Machine-learning estimates, not calculations

{"compound": "4H-SiC", "space_group": "P63mc", "system": "C vacancy next to the Au_C substitutional defect", "method": "ML-estimated HSE06", "binding energy at E_F = mid-gap [eV]": 2.91}
{"compound": "theta-Al2O3", "system": "germanium replacing an aluminum atom paired with a potassium atom at an interstitial site", "method": "ML-HSE06", "energy lowering upon pairing, Ge_Al(-1) + K_i(+1) → Ge_Al–K_i(0) [eV]": 1.01}
{"compound": "wurtzite GaN", "system": "interstitial Li immediately neighbouring Nb on the Ga sublattice", "method": "estimated HSE06", "binding energy (attraction positive) for Nb_Ga(0) + Li_i(+1) → Nb_Ga–Li_i(+1) [eV]": 0.27}
{"compound": "diamond cubic Si", "space_group": "Fd-3m", "system": "interstitial cobalt next to interstitial lithium", "method": "ML-predicted HSE06", "binding energy (positive if they attract) (Fermi level at mid-gap) [eV]": -0.28}
{"compound": "monoclinic HfO2", "system": "B on Hf's site next to Ca on Hf's site", "method": "surrogate HSE06", "binding energy associated with B_Hf(-1) + Ca_Hf(-2) → B_Hf–Ca_Hf(-3) [eV]": 0.22}
{"compound": "α-quartz SiO2", "system": "As_Si substitutional defect adjacent to one Fe atom in place of a host Si atom", "method": "estimated HSE06", "charge-neutral pair binding energy [eV]": 3.57}